# Estimates from a network trained on simulations

formula	functional	remark	result
β-Al0.25Ga1.75O3/β-Ga2O3 on β-Al1.25In0.25Ga0.5O3(001)	an ML model of a dielectric-dependent hybrid + SOC	this method failed a lab check	conduction-band offset (β-Ga2O3 minus β-Al0.25Ga1.75O3) -0.20 eV
CaZrO3/Ba0.5Sr0.5Sn0.5Ti0.5O3 on La0.5Bi0.5ScO3(001)	an ML model of a dielectric-dependent hybrid + SOC	this method failed a lab check	conduction-band offset (Ba0.5Sr0.5Sn0.5Ti0.5O3 minus CaZrO3) -0.97 eV
interface of SrSn0.25Ti0.75O3 with KSbO3, coherently strained to (001)-oriented SrTiO3	an ML model of a dielectric-dependent hybrid + SOC	this method failed a lab check	conduction-band offset (KSbO3 minus SrSn0.25Ti0.75O3) -2.77 eV
interface of LaLuO3 with KTaO3, coherently strained to (001)-oriented SrZr0.5Hf0.5O3	an ML model of a dielectric-dependent hybrid + SOC	this method failed a lab check	conduction-band offset (KTaO3 minus LaLuO3) -3.24 eV
interface of β-(In0.375Ga0.625)2O3 with β-Al0.5In0.25Ga1.25O3, coherently strained to (010)-oriented β-In0.25Ga1.75O3	an ML model of a dielectric-dependent hybrid + SOC	this method failed a lab check	conduction-band offset (β-Al0.5In0.25Ga1.25O3 minus β-In0.75Ga1.25O3) 0.86 eV
interface of YScO3 with CaZr0.75Sn0.25O3, coherently strained to (001)-oriented GdScO3	an ML model of a dielectric-dependent hybrid + SOC	this method failed a lab check	conduction-band offset (CaZr0.75Sn0.25O3 minus YScO3) -0.83 eV
interface of SrSnO3 with Ba0.5Pb0.5HfO3, coherently strained to (001)-oriented BaSnO3	an ML model of a dielectric-dependent hybrid + SOC	this method failed a lab check	conduction-band offset (Ba0.5Pb0.5HfO3 minus SrSnO3) 1.42 eV
interface of β-Al0.5In0.25Ga1.25O3 with β-AlGaO3, coherently strained to (010)-oriented β-AlGaO3	an ML model of a dielectric-dependent hybrid + SOC	this method failed a lab check	conduction-band offset (β-AlGaO3 minus β-Al0.5In0.25Ga1.25O3) 0.97 eV
interface of β-Ga2O3 with β-AlIn0.25Ga0.75O3, coherently strained to (001)-oriented β-AlIn0.5Ga0.5O3	an ML model of a dielectric-dependent hybrid + SOC	this method failed a lab check	conduction-band offset (β-AlIn0.25Ga0.75O3 minus β-Ga2O3) 0.53 eV
interface of La0.5Bi0.5Ga0.5Y0.5O3 with SrHfO3, coherently strained to (001)-oriented BaZrO3	an ML model of a dielectric-dependent hybrid + SOC	this method failed a lab check	conduction-band offset (SrHfO3 minus La0.5Bi0.5Ga0.5Y0.5O3) 1.59 eV
interface of β-Ga2O3 with β-(Al0.125Ga0.875)2O3, coherently strained to (010)-oriented β-Al1.5In0.5O3	an ML model of a dielectric-dependent hybrid + SOC	this method failed a lab check	conduction-band offset (β-Al0.25Ga1.75O3 minus β-Ga2O3) 0.24 eV
interface of Na0.5Ag0.5TaO3 with La0.5Y0.5Ga0.25Sc0.75O3, coherently strained to (001)-oriented SrTiO3	an ML model of a dielectric-dependent hybrid + SOC	this method failed a lab check	conduction-band offset (La0.5Y0.5Ga0.25Sc0.75O3 minus Na0.5Ag0.5TaO3) 2.58 eV
LaGa0.25Sc0.75O3/Y0.5Bi0.5ScO3 on Ba0.5Pb0.5HfO3(001)	an ML model of a dielectric-dependent hybrid + SOC	this method failed a lab check	conduction-band offset (Y0.5Bi0.5ScO3 minus LaGa0.25Sc0.75O3) -1.36 eV
β-AlGaO3/β-Al1.5Ga0.5O3 on β-Ga2O3(−201)	an ML model of a dielectric-dependent hybrid + SOC	this method failed a lab check	conduction-band offset (β-Al1.5Ga0.5O3 minus β-AlGaO3) 0.38 eV
interface of β-Al1.25In0.5Ga0.25O3 with β-(In0.25Ga0.75)2O3, coherently strained to (−201)-oriented β-Ga2O3	an ML model of a dielectric-dependent hybrid + SOC	this method failed a lab check	conduction-band offset (β-In0.5Ga1.5O3 minus β-Al1.25In0.5Ga0.25O3) -0.78 eV
K0.5Ag0.5NbO3/KTa0.75Nb0.25O3 on K0.5Ag0.5NbO3(001)	an ML model of a dielectric-dependent hybrid + SOC	this method failed a lab check	conduction-band offset (KTa0.75Nb0.25O3 minus K0.5Ag0.5NbO3) 0.36 eV
interface of BaHf0.75Ti0.25O3 with SrSnO3, coherently strained to (001)-oriented La0.5Bi0.5In0.5Lu0.5O3	an ML model of a dielectric-dependent hybrid + SOC	this method failed a lab check	conduction-band offset (SrSnO3 minus BaHf0.75Ti0.25O3) -0.85 eV
interface of β-(Al0.625Ga0.375)2O3 with β-(Al0.75Ga0.25)2O3, coherently strained to (010)-oriented β-Al0.5Ga1.5O3	an ML model of a dielectric-dependent hybrid + SOC	this method failed a lab check	conduction-band offset (β-Al1.5Ga0.5O3 minus β-Al1.25Ga0.75O3) 0.18 eV
interface of β-(In0.125Ga0.875)2O3 with β-AlGaO3, coherently strained to (−201)-oriented β-Al0.5Ga1.5O3	an ML model of a dielectric-dependent hybrid + SOC	this method failed a lab check	conduction-band offset (β-AlGaO3 minus β-In0.25Ga1.75O3) 0.94 eV
Ba0.5Pb0.5SnO3/K0.5Ag0.5TaO3 on SrSnO3(001)	an ML model of a dielectric-dependent hybrid + SOC	this method failed a lab check	conduction-band offset (K0.5Ag0.5TaO3 minus Ba0.5Pb0.5SnO3) 0.50 eV
interface of β-(In0.125Ga0.875)2O3 with β-AlGaO3, coherently strained to (001)-oriented β-Al0.5Ga1.5O3	an ML model of a dielectric-dependent hybrid + SOC	this method failed a lab check	conduction-band offset (β-AlGaO3 minus β-In0.25Ga1.75O3) 1.14 eV
interface of KSbO3 with Sr0.5Ca0.5ZrO3, coherently strained to (001)-oriented Sr0.5Pb0.5Hf0.75Ti0.25O3	an ML model of a dielectric-dependent hybrid + SOC	this method failed a lab check	conduction-band offset (Sr0.5Ca0.5ZrO3 minus KSbO3) 3.95 eV
β-Al1.25Ga0.75O3/β-Al0.75In0.25GaO3 on β-Al1.5In0.25Ga0.25O3(−201)	an ML model of a dielectric-dependent hybrid + SOC	this method failed a lab check	conduction-band offset (β-Al0.75In0.25GaO3 minus β-Al1.25Ga0.75O3) -0.55 eV
interface of β-Al1.25In0.5Ga0.25O3 with β-Al0.25In0.5Ga1.25O3, coherently strained to (010)-oriented β-Al1.25Ga0.75O3	an ML model of a dielectric-dependent hybrid + SOC	this method failed a lab check	conduction-band offset (β-Al0.25In0.5Ga1.25O3 minus β-Al1.25In0.5Ga0.25O3) -0.71 eV